Properties predicted by machine learning for real and hypothetical materials (not first-principles results).

amorphous indium gallium tungsten oxide (In0.61Ga0.31W0.08O1.62); ML-r²SCAN (remark: a learned potential made the glass); total dielectric constant (electronic + ionic): 15.4
amorphous Hf19.5Mg19.5Si3.4O42N15.5; ML-r²SCAN (remark: a learned potential made the glass); total dielectric constant (electronic + ionic): 16.0
amorphous Si31.5Li6.5O53.3N8.7; ML-r²SCAN (remark: a learned potential made the glass); total dielectric constant (electronic + ionic): 5.15
amorphous Nb17S30Te53; ML-r²SCAN (remark: a learned potential made the glass); total dielectric constant (electronic + ionic): 23.9
amorphous S-Sn-As (33 at.% Sn and 21 at.% As, balance S); ML-r²SCAN (remark: a learned potential made the glass); total dielectric constant (electronic + ionic): 22.9
amorphous Zn54As29W17 oxide; ML-r²SCAN (remark: a learned potential made the glass); total dielectric constant (electronic + ionic): 11.2
amorphous As53Sn37Bi10 oxide; ML-r²SCAN (remark: a learned potential made the glass); total dielectric constant (electronic + ionic): 11.8
amorphous S-Se-Ge (25 at.% Se and 9 at.% Ge, balance S); ML-r²SCAN (remark: a learned potential made the glass); total dielectric constant (electronic + ionic): 5.47
amorphous B-Pb-O (cation ratio B:Pb = 94:6); ML-r²SCAN (remark: a learned potential made the glass); total dielectric constant (electronic + ionic): 4.46
amorphous In79Ga11Al10 oxide; ML-r²SCAN (remark: a learned potential made the glass); total dielectric constant (electronic + ionic): 15.1
amorphous Si37.9B2.1Y1.7O12.3N46.1; ML-r²SCAN (remark: a learned potential made the glass); total dielectric constant (electronic + ionic): 8.1
amorphous Zn-Ga-O (cation ratio Zn:Ga = 82:18); ML-r²SCAN (remark: a learned potential made the glass); total dielectric constant (electronic + ionic): 12.0
amorphous Ti-La-Zr-O (cation ratio Ti:La:Zr = 80:15:5); ML-r²SCAN (remark: a learned potential made the glass); total dielectric constant (electronic + ionic): 30.3
amorphous (Si0.74Sn0.26)O2; ML-r²SCAN (remark: a learned potential made the glass); total dielectric constant (electronic + ionic): 5.55
amorphous sodium zirconium boron oxide (Na0.36Zr0.34B0.3O1.31); ML-r²SCAN (remark: a learned potential made the glass); total dielectric constant (electronic + ionic): 11.0
amorphous hafnium niobium oxide (Hf0.66Nb0.34O2.17); ML-r²SCAN (remark: a learned potential made the glass); total dielectric constant (electronic + ionic): 20.3